Ra5Hg3Sb (Cmcm) was studied in ML-DFT-r2SCAN, where its shear modulus equals 10.0 GPa.
Within ML-r2SCAN+U, manganese rhenium fluoride (MnReF$_{6}$) (#148) is found to have a shear modulus of 19.1 GPa.